Neural-network predictions for possibly hypothetical materials

Calculations on TaSnGe₃SbO₁₁ (P3) with ML-r2SCAN+rVV10 yield a modulus of rigidity of 30.0 GPa.
Calculations on the junction between CaₓPb₁₋ₓTiO₃ (x = 0.5) and KTaₓNb₁₋ₓO₃ (x = 0.5) on GdScO₃(001) with an ML model of a dielectric-dependent hybrid + SOC (remark: this method failed a lab check) yield a valence band offset (Ca₀.₅Pb₀.₅TiO₃ relative to KTa₀.₅Nb₀.₅O₃) of 1.27 eV.
Calculations on amorphous C78O22 at 2.649 g/cm³ with ML-r2SCAN+rVV10 (remark: a learned potential made the glass) yield a Young's modulus E of 350 GPa.
With ML-r2SCAN+rVV10, we obtain for a LiHoTe₂(10-14) slab (R-3m) (remark: 4f levels left out) an ionization potential of 5.04 eV.
Calculations on a Ba₇Ir(0001) slab (P-6m2) with ML-r2SCAN yield a surface energy γ of 0.26 J/m^2.
Calculations on Li₂PdBr₂F₂ (Pmm2) with ML-r2SCAN+rVV10 yield an electron effective mass of 0.86 m₀.
With an ML model of the study of adsorption in HSE06 (starting from r2SCAN's structures), we obtain for a Hf₅As₂Sb₂(100) slab (Cmce) an oxygen adsorption energy calculated with the HSE06 hybrid functional of -2.48 eV.
Calculations on a crystalline Zr₃WN₄ electrode on ZrO₂, with 7 interfacial O atoms per nm² with ML-r2SCAN (remark: a learned potential made the glass) yield a work of separation with slabs frozen at the interface geometry of 4.87 J/m^2.
Calculations on CsRbSiSe2S (C2/m) with ML-r2SCAN yield an electron effective mass of 1.19 m₀.
Calculations on Na₂Sn₂S₅ (C2/c) with ML-r2SCAN and r2SCAN+rVV10 yield an electronic contribution to the dielectric constant of 5.51.
Calculations on CsUO₃F (P2₁/m) (T = 300 K) with ML-r2SCAN yield a lattice thermal conductivity κl in the absence of isotopic disorder of 1.20 W/(m K).
With ML-r2SCAN+rVV10 with HSE06 band edges, we obtain for Pm-3m YPd3(100) on I4/mmm Ba2ZnN2(001) (remark: this method failed a lab check) a Schottky barrier height for electrons of 0.36 eV.
With ML-HSE06, we obtain for a Ba₂Sn₃S₈(100) slab (C2/m) (from the bulk band edges) an ionization potential of 3.92 eV.
Calculations on a Rh₂Bi(100) slab (Pnma) with ML-r2SCAN yield a surface energy γ of 1.05 J/m^2.
With ML-HSE06 + SOC, we obtain for the junction between InₓGa₁₋ₓAs (x = 0.375) and In₀.₇₅Ga₀.₂₅As₀.₈₁₂₅Sb₀.₁₈₇₅ on In₀.₂₆₉Ga₀.₇₃₁As(110) (remark: this method failed a lab check) a conduction band offset (In₀.₇₅Ga₀.₂₅As₀.₈₁₂₅Sb₀.₁₈₇₅ relative to In₀.₃₇₅Ga₀.₆₂₅As) of -0.06 eV.
With ML-HSE06, we obtain for Nb₂TeBr₃ (C2/m) a predicted E_gap of 0.85 eV.